These calculated values have been blurred a little, so none is exact.

The value we adopt for the approximate DFT-r2SCAN interfacial segregation energy (Si bulk reference) of bismuth substituted for germanium or silicon at the interface of Si0.75Ge0.25 grown on Si(110) (0.6·10¹⁴ at./cm²) (remark: the alloy is an ordered stand-in) is about -0.11 eV.
The energy of segregation to the interface from within GaN that approximate DFT-HSE06 assigns to the Al0.25Ga0.75N/GaN(0001) heterostructure with an interfacial N atom replaced by Sb (2.85·10¹⁴ at./cm²) is 0.01 eV.
Estimated ΔΦBn for substitutional Sb on Si site 2 (1 Ge and 3 Si neighbors) in layer 4 of the a-Ti0.50(Si,Ge)0.50/Si0.5Ge0.5 interface (sample 9) (approximate r2SCAN (VASP, relaxed, spin orbit: False)): about -0.63 eV.
System: migration of the S(N)–V(N) pair in WC-type tantalum(III) nitride (No. 187); functional: approximate DFT-r2SCAN; peak energy of the highest guest-atom jump: 4.6 eV.
The migration barrier in the (0 0 1) plane for Cl migration by the interstitial mechanism in InGaAs2 (P-4m2, ordered zinc-blende, charge +1), according to approximate DFT-HSE06, is 1.12 eV.
Using approximate DFT-HSE06, we find that the pairing energy (neutral defects, positive means attraction) for a complex of a Sc dopant on a Hf site and an O vacancy (Sc(Hf)–V(O)) in ordered Hf0.5Zr0.5O2 (No. 7, ordered alloy structure) is about 3.63 eV.
With the approximate r2SCAN (Ansatz, relaxing) functional, the per-defect segregation energy for the Mo Σ3(112) GB with interstitial O at site 1 works out to -1.6 eV.
For the La0.5Bi0.5Sc0.25Lu0.75O3–SrZrxSn1−xO3 (x = 0.75) heterointerface, pseudomorphic on SrZr0.75Sn0.25O3(001), the approximate dielectric-dependent hybrid + spin-orbit coupling valence band offset Ev(La0.5Bi0.5Sc0.25Lu0.75O3) − Ev(SrZr0.75Sn0.25O3) is about 1.3 eV.
The entry for Ta on Zr's site next to a vacancy of O in monoclinic ZrO2 (P21/c) records the approximate DFT-r2SCAN minimum energy found with respect to the nearest pair for charge +3 and defect–defect distance 5.02 Å as about -0.19 eV.
Modelling Al substituting for Ge or Si at the Si/Si0.75Ge0.25(001) interface (0.83·10¹⁴ at./cm²) (remark: the alloy is an ordered stand-in) with approximate DFT-r2SCAN, one finds that the interfacial segregation energy (Si bulk reference) is about -0.18 eV.
The approximate r2SCAN+rVV10 with HSE06 band edges result for the conduction band offset Ec(YN) − Ec(MgO) of the cubic YN (100)/rock-salt MgO (100) interface is -2.34 eV.
Density functional theory with approximate DFT-r2SCAN puts the segregation energy at the most favorable site for Ag with Hg in solid solution (650 K) at about -0.2 eV.
Approximate DFT-r2SCAN predicts the unrelaxed work of separation for crystalline VWC2/HfO2, with 7 O/nm² at the interface (remark: a learned potential made the glass) to be about 3.07 J m⁻².
The value we adopt for the approximate r2SCAN (Ansatz, on a learned potential's structure, mesh ang: 32, spin orbit: True) per-defect segregation energy of a Σ27(115) grain boundary in Ir, second form, with H for its tight atom is -0.8 eV.
Note on Be on Ga's site next to Li on Ga's site in β-Ga2O3 (C2/m) (remark: the host may rearrange around Be_Ga–Li_Ga(+1)): donor level (+/0) above Ev with approximate PBE0 is about 1.31 eV.
With exchange and correlation described by approximate DFT-HSE06, the energy of segregation to the interface from within GaN for the AlN/GaN(0001) heterostructure with an interfacial N atom replaced by Se (2.85·10¹⁴ at./cm²) is about -0.01 eV.
